Machine-learning estimates, not calculations

A vanadium interstitial paired with La on the Hf site in Hf1 O2 in Pca21 was studied in ML-predicted hybrid DFT (HSE06) (remark: shallow levels aren't counted), where its transition level above valence band (-2/-3) equals 5.56 eV.